formula, space group, case, theory, offset of occupied surface levels above the VB edge [eV]
K6SrAlSi6H26, "P-1, No. 2", (010) face, ML-DFT-r2SCAN, 0.17
Lu2SiO5, "P2_1/c, No. 14", (001) face, ML-DFT-r2SCAN, 0.39
BaSr2TiO5, Immm, (012) surface, ML-DFT-r2SCAN, 0.44
DyBi3O6, "R-3, No. 148", (10-11) face, ML-DFT-r2SCAN, 0.22
BaCaPF, "P4/nmm, No. 129", (102) face, ML-DFT-r2SCAN, 0.30
AgInO2, Pna21, (010) surface, ML-DFT-r2SCAN, 0.18
NiRuF6, "R-3, No. 148", (01-12) face, ML-DFT-r2SCAN, 0.16
Zn14GaW7O33, "P2_1, No. 4", (102) face, ML-r2SCAN+U, 0.27
CsNbV2O8, Pnma, (112) surface, ML-DFT-r2SCAN, 0.9
Ra2SrS3, "Immm, No. 71", (103) face, ML-DFT-r2SCAN, 0.19
SrMgP3O2N5, P21/c, (001) surface, ML-DFT-r2SCAN, 0.36
Sc2Si2O7, "Pnma, No. 62", (201) face, ML-DFT-r2SCAN, 0.7
BaCa(SiO3)2, P321, (10-10) surface, ML-DFT-r2SCAN, 0.9
Sr2N2O7, C2/m, (001) surface, ML-DFT-r2SCAN, 0.42
Sr2CaWO6, "P2_1/c, No. 14", (10-1) face, ML-DFT-r2SCAN, 0.8
C4H14MoN2S4, P-1, (110) surface, ML-r2SCAN+rVV10, 0.17
K2Ca2Si8O19, "C2, No. 5", (100) face, ML-DFT-r2SCAN, 0.7
La3Si6P11, "P4bm, No. 100", (100) face, ML-DFT-r2SCAN, 0.14
SrZnO2, "Cmcm, No. 63", (021) face, ML-DFT-r2SCAN, 0.29
ZrGe2O6, "C2/c, No. 15", (11-1) face, ML-DFT-r2SCAN, 0.54
NaLa2OsO6, P21/c, (001) surface, ML-DFT-r2SCAN, 0.18
LaTaO4, "P2/c, No. 13", (011) face, ML-DFT-r2SCAN, 0.20
Cs2AgLaF6, "Fm-3m, No. 225", (110) face, ML-DFT-r2SCAN, 0.20
Ca2Ta2O7, "Cmc2_1, No. 36", (010) face, ML-DFT-r2SCAN, 0.22